ML estimates for materials that may not exist

formula; theory; remark; interfacial work of separation [J/m^2]
Pm(0001) grown on Ti₂C(100); ML-r²SCAN+rVV10; this method failed a lab check; 2.58